HfSi/CdS(10-10) interface; ML-DFT-r2SCAN; interface energy: 0.07 J/m²
RhGa on GaAs(001); ML-DFT-r2SCAN; interface energy: 1.07 J/m²
Y3Si5/β-Ga2O3(001) interface; ML-DFT-r2SCAN; interface energy: -2.51 J/m²
ZrMo2/Si(110) interface, with Ir segregated at the interface; ML-DFT-r2SCAN; interface energy: -0.44 J/m²
HfN/CdZnTe2(110) interface; ML-DFT-r2SCAN; interface energy: 1.09 J/m²
Ca5Au3/SiGe(110) interface; ML-DFT-r2SCAN; interface energy: 0.09 J/m²
Mg2Er/AlP(110) interface; ML-DFT-r2SCAN; interface energy: -0.35 J/m²
ZrRh3/InGaP2(001) interface; ML-DFT-r2SCAN; interface energy: -0.42 J/m²